Estimates for ideal, clean interfaces

NbO (100) grown on Fe₃Al (111) by ML-estimated r²SCAN+rVV10 => work of separation 3.82 J/m²
Pnma Co2Si(001) on Pm-3m NdHg(100) by ML-estimated r²SCAN+rVV10 => work of separation 3.29 J/m²
ScAlN₂ (110) [wurtzite (10-10)] grown on Ag₂O (110) by ML-estimated r²SCAN+rVV10 => work of separation 2.04 J/m²
Nb₅Te₄ (100) grown on YIr₂ (110) by ML-estimated r²SCAN+rVV10 => work of separation 1.6 J/m²
PrH₂ (110) grown on ThTe (111) by ML-estimated r²SCAN+rVV10 => work of separation 1.48 J/m²
I-4 Zr3Te(110) on P-4m2 Si3Ge(110) [diamond structure (100)] by ML-estimated r²SCAN+rVV10 (remark: this method failed a lab check: work of separation) => work of separation 4.29 J/m²
CuMnAs (100) grown on hexagonal CdS (112̄0) by ML-estimated r²SCAN+rVV10 (remark: this method failed a lab check: work of separation) => work of separation 0.96 J/m²
NdHg (111) grown on Sr₂Ge (100) by ML-estimated r²SCAN+rVV10 (remark: this method failed a lab check: work of separation) => work of separation 1.33 J/m²